Within ML-r2SCAN+rVV10, without spin-orbit coupling, averaged at 300 K, over all directions, Ra3V2S8 in R-3m, no. 166 is found to have an average effective mass of holes of 1.01 m_0.
a TiTe2 contact to monolayer MoSSe (Se side down) was studied in ML-r2SCAN+rVV10 with HSE06 band edges (remark: this method failed a lab check), where its electron injection barrier equals 1.32 eV.
Sr2Y4Cr3GaS14 in Cmmm, no. 65 was studied in ML-optB88-vdW, where its estimated energy band gap equals 0.68 eV.
Within ML-r2SCAN meta-GGA, a (20-21)-oriented surface of GaFePt3Au3 in P-6m2, no. 187 is found to have a WF of 5.04 eV.
Within an ML model of a learned potential, a-SiO2–MgO–TiO2 (61 mol% SiO2, 21 mol% MgO, 18 mol% TiO2) is found to have a mass density ρ_m of 2.57 g/cm3.
Within ML-r2SCAN+rVV10, a (001)-oriented surface of lanthanum ditelluride in P4/nmm, no. 129 is found to have a WF of 5.05 eV.
Within ML-r2SCAN+rVV10 with HSE06 band edges, P63/mmc InSe(0001) on Fm-3m KI(100) is found to have an E_v(InSe) - E_v(KI) of 0.42 eV.
Within ML-HSE06 hybrid DFT, Zn2GeTe5 in Cm, no. 8 is found to have an estimated energy band gap of 0.56 eV.
Within ML-r2SCAN meta-GGA, the (001) surface of Ac2TaVO8 in I41/a is found to have an E_vac − E_VBM of 6.66 eV.
Within ML-r2SCAN meta-GGA, copper in gold at 650 K is found to have a Gibbs free energy of grain boundary segregation of -0.15 eV.
ordered Rb1.5Na0.5Se in P4/mbm, no. 127 was studied in ML-r2SCAN+rVV10, where its heat of formation equals -1.25 eV atom⁻¹.
Cd14SiTe16 in I-42m, no. 121 was studied in ML-HSE06 hybrid DFT, where its estimated energy band gap equals 1.44 eV.
an In(101) contact to monolayer α-In2Se3 (tetrahedral In down) was studied in ML-r2SCAN+rVV10 with HSE06 band edges (remark: this method failed a lab check), where its electron injection barrier equals 0.15 eV.
ZrCuCl4 in P4/nbm was studied in ML-r2SCAN meta-GGA, where its heat of formation equals -1.59 eV atom⁻¹.
a film of CdZnTe2(001) (P-4m2) [zincblende (100)] on YPo(100) (Fm-3m) was studied in ML-r2SCAN+rVV10 (remark: this method failed a lab check), where its work of separation W_sep equals 0.81 J/m2.
Within ML-r2SCAN meta-GGA, Sr8PdAg2 in C2/m is found to have a B_0 of 17.2 GPa.